Estimated by a model fitted to DFT

[surrogate r²SCAN+rVV10] ScB2(11-20)/PdCoO2(01-15): W_sep = 3.7 J/m^2
[surrogate r²SCAN+rVV10] P4/nmm ThOTe(001) on Fm-3m SrO(100): W_sep = 0.3 J/m^2
[surrogate r²SCAN+rVV10] YAg(111)/TiRe(111): W_sep = 3.5 J/m^2
[surrogate r²SCAN+rVV10] P213 RhSi(111) on P6/mmm YB2(10-10): W_sep = 4.8 J/m^2
[surrogate r²SCAN+rVV10] Cu(110)/MgH2(110) (remark: this method failed a lab check: work of separation): W_sep = 1.5 J/m^2
[surrogate r²SCAN+rVV10] TiRe(100)/Nb4O5(100): W_sep = 4.5 J/m^2
[surrogate r²SCAN+rVV10] MgO(100)/CsH(100): W_sep = 0.3 J/m^2
[surrogate r²SCAN+rVV10] Ta2O5(100)/Ba3P2O8(0001): W_sep = 0.6 J/m^2
[surrogate r²SCAN+rVV10] P6/mmm LaCu2(10-11) on P4/mmm TaRu(110): W_sep = 3.1 J/m^2
[surrogate r²SCAN+rVV10] t-HfO2(101)/Pr2O2Se(0001): W_sep = 1.6 J/m^2
[surrogate r²SCAN+rVV10] LiPb(11-20)/Ti2C(110): W_sep = 2.6 J/m^2
[surrogate r²SCAN+rVV10] Rh(111) on TeO2(101) (paratellurite structure) (remark: this method failed a lab check: a work of adhesion's change between two substrates): W_sep = 1.2 J/m^2